The numbers that follow are not calculations or measurements: all are machine-learned estimates of what the specified method would give. Some random noise has been added.

Surrogate r2SCAN meta-GGA | one Te atom in place of a host Si atom at the interface between NbNi3 and Si (111) (remark: an idealized interface) | segregation energy (best interface site versus semiconductor bulk, negative values favour pile-up) | -1.1 eV
What does surrogate r2SCAN meta-GGA give for the segregation energy (minimum dopant energy over interface sites minus its energy within the semiconductor) of interstitial Ru at the interface of Co on Ge (110) (remark: an idealized interface)? about -3.1 eV.
The surrogate r2SCAN meta-GGA functional places the solute segregation energy (energy with the dopant at its preferred interface site less that with it in the semiconductor) for Mo on Si (001) with a single Al interstitial at the interface (remark: an idealized interface) at -1.4 eV.
The short answer is that the surrogate r2SCAN meta-GGA segregation energy (best interface site versus semiconductor bulk, negative values favour pile-up) for the NiSi2/Ge (110) heterointerface hosting one Cl atom in an interstitial position (remark: an idealized interface) is -1.26 eV.
The interface segregation energy that surrogate r2SCAN meta-GGA assigns to interstitial Co placed at the Yb3Ge5 (AlB2 type with ordered vacancies)-on-Ge (001) interface (remark: an idealized interface) is about -1.9 eV.
This section concerns a single Zr interstitial at the boundary between Si (110) and a film of ZrW2 (relaxed from COD 1540828) (remark: an idealized interface), whose energy of segregation (dopant at the optimal interface site minus dopant in the semiconductor) in surrogate r2SCAN meta-GGA is -3.2 eV.
Note on an extra Ta atom between lattice sites located at the Si (110)/NiB boundary (remark: an idealized interface): solute segregation energy (energy with the dopant at its preferred interface site less that with it in the semiconductor) with surrogate r2SCAN meta-GGA is about -2.5 eV.
Surrogate r2SCAN meta-GGA predicts the segregation energy per dopant atom for a single vanadium interstitial at the Ti5Si3/SiGe (001) interface (remark: an idealized interface) to be -3.7 eV.
Using surrogate r2SCAN meta-GGA, we find that the dopant segregation energy (positive if the dopant prefers the semiconductor interior to every interface site) for a single P atom replacing Si at the Nb3Rh/Si (001) interface (remark: an idealized interface) is about -0.25 eV.
With surrogate r2SCAN meta-GGA, the segregation energy (dopant energy at the best interface site minus that inside the semiconductor) for the Al2Mg2O5/Si (001) interface with a single Ga atom replacing Si (remark: an idealized interface; a learned potential made the glass) is 0.1 eV.
Turning to interstitial N at the interface of SiGe (001) with an overlayer of La0.9Ga0.1O1.5 (remark: an idealized interface; a learned potential made the glass), the surrogate r2SCAN meta-GGA solute segregation energy (energy with the dopant at its preferred interface site less that with it in the semiconductor) amounts to -1.54 eV.
We consider an interstitial Co atom in the interfacial region of Mo3P/Si (111) (remark: an idealized interface), for which the surrogate r2SCAN meta-GGA dopant segregation energy (positive if the dopant prefers the semiconductor interior to every interface site) is about -2.14 eV.
The short answer is that the surrogate r2SCAN meta-GGA interfacial segregation energy (energy at the preferred interface site, taking the semiconductor interior as zero) for an interface between V3Si (A15) and Ge (001) containing a single Au interstitial (remark: an idealized interface) is -3.20 eV.
